However they are worded, all statements below give machine-learned estimates of the named method's results, not calculations or measurements. Some random noise has been added.

The ML-HSE06 number for the defect-pair binding energy (all species neutral, positive for attraction) of the first-neighbour pair formed by the Si-on-Ge substitution and one C atom in place of a host Ge atom in germanium is 0.3 eV.
Evaluating the separation energy per unit area (after relaxation, impurity kept on the side that minimizes the energy) for the W(110)/WC-ended W2C(110) (ζ-Fe2N structure) interface with Ti at 13.2 atoms per nm² (remark: not checked against measurements) with ML-r2SCAN gives 4.49 J/m².
System: a defect pair in tetragonal SrTiO3 with the Co_Ti substitutional defect next to the B_i defect; functional: ML-HSE06; neutral-state binding energy: 3.9 eV.
Evaluating the binding energy (energy released when two neutral defects form a neutral pair) for the Ni_Si substitutional defect paired with one Bi atom in place of a host Si atom at nearest-neighbour distance in 4H-SiC with ML-HSE06 gives 3.1 eV.
The table lists the ML-HSE06 neutral binding energy (referenced to the two isolated neutral defects, positive if pairing is favoured) for the 1NN complex of the Au interstitial with the Ni_i defect in SiGe, ordered as zinc blende (the real alloy is random) as 1.3 eV.
The entry for an extra Ag atom between lattice sites at an interface site in the Ti3Cu4/Si(001) stack (remark: an idealized interface) records the ML-r2SCAN dopant segregation energy (positive if the dopant prefers the semiconductor interior to every interface site) as about -1.55 eV.
The ML-HSE06 value of the defect-pair binding energy for the S_Ge substitutional defect immediately neighbouring interstitial Sc in SiGe, ordered as zinc blende (the real alloy is random) (remark: all defects neutral) is 1.8 eV.
